Estimates, from a fitted model

For each compound: ML-estimated lattice thermal conductivity [W m⁻¹ K⁻¹]; ML-estimated average atomic volume [Å³]; ML-estimated total thermal conductivity [W m⁻¹ K⁻¹]; ML-estimated formation energy [eV/atom]
PrSnRu2 = 4.13 19.49 11 -0.43
AgLaSeO = 1.70 19.79 1.8 -2.19
Al2SiPbSe6 = 1.09 25.4 0.74 -0.79
Mg2.95Be0.05Sb1.5Bi0.49Te0.01 = 0.79 26.4 1.2 -0.45
SnBiTe3 = 0.58 33.2 0.62 -0.23
CuIn0.7Al0.3Te2 = 3.71 28.8 2.5 -0.37
Cu0.01Tl0.3Bi1.7Te2Se = 0.67 32.1 0.64 -0.24
Zr0.94Fe3.92Co0.08Sb12.07 = 1.42 21.7 1.6 -0.18
Sr0.94Fe3.6Mo0.4Sb12.08 = 1.51 22.7 1.6 -0.18
ZrTeS = 3.25 26.0 3.4 -1.40
Ta0.567N0.243CoSb = 3.72 16.64 2.8 -0.28
cubic TiGeO2 [Fm-3m, No. 225] = 7.9 12.83 15 -2.26
CuIn0.2Al0.8Te2 = 4.17 27.5 3.0 -0.43
Ti0.95Zr0.05SeS = 1.59 20.6 3.3 -1.36